ML-r²SCAN predicts that the (31-2) Mo3Ge8 surface (space group #12) has a work function of 4.49 eV. ML-GW (G0W0 from r2SCAN) predicts that Ti2K4NH2OF15 (space group #1) has an estimated band gap of 7.32 eV. ML-r²SCAN gives a stack with a mixed oxide of beryllium (75%) and gallium (25%) between amorphous SiO2 and amorphous HfO2 (remark: a learned potential made the glass; this method failed a lab check; the HfO2 is largely crystalline) a threshold shift of 0.136 V. ML-HSE06+SOC gives the SiGe (Ge fraction 0.71875)/SiGe (Ge fraction 0.25) interface, pseudomorphic on Ge(110) (remark: this method failed a lab check) a hole barrier from the first layer into the second of 0.26 eV. ML-r²SCAN gives MgLiNaSeS (space group #36) a shear modulus of 20.1 GPa. ML-r²SCAN gives ZnAu5Sb (space group #123) a plasma frequency of 6.98 eV. ML-r2SCAN+rVV10 with HSE06 band edges gives Cmcm TiSi2(010) on Pmc21 AlInN2(100) [wurtzite (11-20)] (remark: this method failed a lab check) an electron barrier of 0.25 eV. ML-r²SCAN gives Mo3InY2C4 (space group #64) a resistivity at 300 K of 69 μΩ cm. ML-r²SCAN gives the (110) surface of InSi3Ir29W (space group I4/mmm) a work function of 5.04 eV. ML-r2SCAN+rVV10 predicts that ZnMgNa2GeS5 (space group #7) (remark: without LO-TO splitting) has a highest zone-center phonon of 413 cm-1. ML-r²SCAN predicts that amorphous Ca$_{0.8}$Te$_{0.2}$O$_{x}$ (remark: a learned potential made the glass) has a static dielectric constant of 14.1. ML-r²SCAN predicts that CoSi on ZnO (000-1) has an interface energy of 0.42 J/m². ML-r2SCAN+rVV10 predicts that the (100) Ga2SeO5 surface (space group #1) has a surface energy of 0.74 J/m2. ML-r²SCAN gives the amorphous ZrO2–Hf3Pt interface (remark: a learned potential made the glass) a unrelaxed work of separation of 4.26 J/m². ML-r²SCAN gives Ir4Hf7Ge13 (space group #83) a plasma frequency of 2.82 eV. ML-r²SCAN gives ZnS2O6F2 (space group #147) a bulk modulus of 17.8 GPa.